Properties predicted by machine learning for materials that may not exist (not calculations)

According to ML-r2SCAN shifted to the HSE06 gap with spin–orbit coupling, HgGa2Te4 in I-4 has a n_o(589 nm) of 3.90.
At the ML-r2SCAN shifted to the HSE06 gap level, KLa9Ir4O24 in I4/m shows a n_o(589 nm) of 2.49.
According to ML-r2SCAN+rVV10 shifted to the HSE06 gap, Rb5AgSb2 in R-3m has a n_o(589 nm) of 3.01.
According to ML-r2SCAN shifted to the HSE06 gap, Ca4Mg3H14 in P-62m has a n_o(589 nm) of 2.02.